1L PdSe2 contacted by NbC (100)
functional: ML-r2SCAN+rVV10
unrelaxed work of separation: 1.24 J/m²

Fe2Rh [I4/mmm], (101) surface
functional: ML-r²SCAN
work function: 4.10 eV

(11-1) Rh2Ti3O6S2 surface [C2/m, #12]
functional: ML-RPBE
adsorption energy of CO by RPBE: -1.23 eV

In0.5Ga0.5As/Al0.9375Ga0.0625As0.4375Sb0.5625 on InAs(001)
functional: ML-HSE06+SOC
remark: this method failed a lab check
hole barrier from the first layer into the second: 0.11 eV

interface of Sr0.5Ca0.5HfO3 with AgTaO3, strained to SrTiO3 (001)
functional: an ML model of a dielectric-dependent hybrid+SOC
remark: this method failed a lab check
electron barrier from the first layer into the second: -2.27 eV

Tb2Se3 [Fddd, #70]
functional: ML-r2SCAN+rVV10
shear modulus: 29.4 GPa

Cu [Fm-3m], dilute Mo solute
functional: ML-r²SCAN
heat of solution from its element: 2.04 eV

amorphous Al57Si30Ti13 oxide
functional: an ML model of a learned potential
density: 2.75 g/cm³

Sr2WO4(O2) [P21/c, #14]
functional: ML-r²SCAN
mean lattice thermal conductivity with one isotope of each element at 300 K by the Boltzmann equation in r2SCAN: 1.42 W/(m K)

RbCaI3 [Pnma]
functional: ML-HSE06
electronic permittivity: 3.23

La2Co2O5 [Pnma, #62]
functional: ML-r2SCAN, quasi-harmonic to first order
mean linear thermal expansion at 300 K by r2SCAN: 9.7 10⁻⁶/K

Ho6CoP2 [P-62m, #189]
functional: ML-r2SCAN+rVV10
formation energy: -0.81 eV/atom

ordered MgTe0.8S0.2 [Immm, #71], Vac_{S}
functional: ML-r2SCAN with HSE06 band edges
remark: further charges may be stable
transition level above valence band (+1/0): 1.34 eV

Pd(001) on Si-ended Ti3SiC2(0001) (312 MAX structure)
functional: ML-r2SCAN+rVV10
remark: this method failed a lab check
work of separation: 4.73 J/m²

(011) CuRh2O4 surface [Pnma, #62]
functional: ML-r2SCAN+rVV10
ionization energy: 5.21 eV

2L-TiOCl
functional: ML-r2SCAN+rVV10
remark: this method failed a lab check
work of separation: 0.223 J/m²